Source of all values: a machine-learned model estimating the named method's output, not calculations or measurements. Some random noise has been added.

For the nearest-neighbour configuration of one Zn atom in an interstitial position and substitutional Y on the Ga site in InGaZnO4, the surrogate HSE06 pairing energy (isolated neutral defects minus neutral pair, positive if bound) is 0.5 eV.
Going by surrogate HSE06, the pair binding energy (neutral charge states, negative if unbound) for a complex of an extra Pt atom between lattice sites and W substituting for Zr at nearest-neighbour separation in zircon, ZrSiO4 should be 4.6 eV.
With exchange and correlation described by surrogate HSE06, the pair binding strength (energy by which the neutral pair lies below its separate neutral constituents) for La2O3 containing one Cl atom in an interstitial position and an extra Hf atom between lattice sites as nearest neighbours is 4.37 eV.
The surrogate HSE06 result for the pair binding energy (energy of the isolated neutral defects minus that of the neutral pair) of one H atom in place of a host As atom and Li at a site normally held by Al on neighbouring sites in zinc-blende AlAs is 1.6 eV.
For the pairing energy (isolated neutral defects minus neutral pair, positive if bound) for the nearest-neighbour pair of In occupying one Hf site and one Mn atom in an interstitial position in Hf0.5Zr0.5O2 in hafnia's polar orthorhombic form, with Hf and Zr in alternate (001) planes, the surrogate HSE06 value is 4.66 eV.
